| crystal | space group | theory | energetic preference for ferromagnetism over the lowest-lying alternative ordering [meV per magnetic atom] |
|---|---|---|---|
| tetragonal Fe4CoGaSi4 | P4mm | ML-r2SCAN meta-GGA | -1 |